Estimated by a model fitted to DFT

At the estimated HSE06 level, the nearest-neighbour pair of the V_Zn defect and a single Ge atom replacing In in InGaZnO4 in P2/m (an ordered alloy) shows a Fermi-level-dependent binding energy at mid-gap of 0.78 eV.

According to ML-HSE06, a Cu_i interstitial next to interstitial O in Si-I has a binding energy associated with Cu_i(+1) + O_i(0) → Cu_i–O_i(+1) of 0.28 eV.

According to surrogate HSE06, an In_Mo substitution beside aluminum replacing a molybdenum atom in bulk 2H-MoS2 has a neutral binding energy of 0.09 eV.

At the ML-HSE06 level, the 1NN complex of the H interstitial with Pt substituting for C in 4H-SiC in P63mc shows a E_B (neutral) of 2.26 eV.

At the ML-estimated HSE06 level, the Br_O substitutional defect paired with interstitial Cu at nearest-neighbour distance in rutile GeO2 in P42/mnm shows an energy released by the reaction Br_O(+1) + Cu_i(0) + e⁻ → Br_O–Cu_i(0) of 0.37 eV.

According to estimated HSE06, an interstitial Mn atom in the first coordination shell of the Mn_Zr substitutional defect in HfZrO4 in Pc (an ordered alloy) has a binding energy (positive if they attract) (Mn_Zr(-1) + Mn_i(+3) → Mn_Zr–Mn_i(+2)) of 1.89 eV.

According to ML-predicted HSE06, a complex of Zr substituting for Ga and a Be interstitial in wurtzite GaN has a binding energy, neutral complex from neutral partners of -0.08 eV.

According to ML-estimated HSE06, the P_O-Na_i complex in monoclinic HfO2 has an association energy for P_O(+7) + Na_i(+1) → P_O–Na_i(+8) of -1.07 eV.

According to ML-predicted HSE06, the first-neighbour pair formed by Cl occupying one O site and substitutional Li on the Ga site in β-Ga2O3 in C2/m has a binding energy (attraction positive) for Cl_O(+1) + Li_Ga(-1) → Cl_O–Li_Ga(0) of 1.39 eV.

At the surrogate HSE06 level, a single Al atom replacing Zn with an interstitial Be atom as its nearest neighbour in zinc-blende ZnSe shows a binding energy evaluated at the conduction band's bottom of 0.23 eV.

According to estimated HSE06, the Sn_C substitutional defect as a nearest neighbour of interstitial Li in diamond has a complex binding energy for total charge +1 of 0.67 eV.

According to estimated HSE06, the nearest-neighbour configuration of substitutional As on the Ga site and a vacancy left by a missing As atom in zinc-blende GaAs has an association energy for As_Ga(+1) + v_As(-1) → As_Ga–v_As(0) of 1.47 eV.